Surrogate-model predictions for real and hypothetical materials:

MnNb(PO4)F [P212121] by ML-r2SCAN+U → shear modulus 48.8 GPa
amorphous As83Al17 oxynitride with 11% N by ML-HSE06 hybrid DFT (remark: a learned potential made the glass) → predicted band gap including tail states 3.89 eV